Within ML-r²SCAN, C₄O₂N₁₀ [P2₁/c, No. 14] is found to have a hole mass of 9.0 m_e.
Sr₄SbSe₂Br [I4/mmm, No. 139] was studied in ML-r²SCAN+rVV10, where its hole mass equals 0.48 m_e.
Within ML-r²SCAN+rVV10, CaMgTl₂S₂Br₂ [R3m, No. 160] is found to have a hole mass of 0.76 m_e.
K₂NaTaO₄ [P2₁/m, No. 11] was studied in ML-r²SCAN, where its hole mass equals 7.7 m_e.
Within ML-r²SCAN+U, Ti₂VHg₂F₁₅ [I-4m2, No. 119] is found to have a hole mass of 27.2 m_e.
Within ML-r²SCAN+rVV10, NbHgP₅S₁₂Cl₆ [P2₁/m, No. 11] is found to have a hole mass of 4.9 m_e.
LiAlTeSe [Cc] was studied in ML-r²SCAN+rVV10, where its hole mass equals 0.87 m_e.
Within ML-r²SCAN, Na3GaCr2S6 [P21] is found to have a hole mass of 4.4 m_e.
Within ML-r²SCAN+rVV10, NaAuI₄·2H₂O [Pnma, No. 62] is found to have a hole mass of 1.10 m_e.
RbKSiSeS₂ [P-1, No. 2] was studied in ML-r²SCAN+rVV10, where its hole mass equals 3.18 m_e.
K₂HgH₂F₂ [I4/mmm, No. 139] was studied in ML-r²SCAN+rVV10, where its hole mass equals 1.12 m_e.
La₃GaCrS₇ [P6₃, No. 173] was studied in ML-r²SCAN, where its hole mass equals 5.9 m_e.
Within ML-r²SCAN+rVV10, SiBiTe3 [R-3] is found to have a hole mass of 0.52 m_e.
Within ML-r²SCAN+U, Ca30FeVO32 [P4/mmm] is found to have a hole mass of 46 m_e.
TlCdThF7 [Cmcm] was studied in ML-r²SCAN, where its hole mass equals 4.6 m_e.
Within ML-r²SCAN, tetragonal KSbF₆ [P4₂/mcm, No. 132] is found to have a hole mass of 11.4 m_e.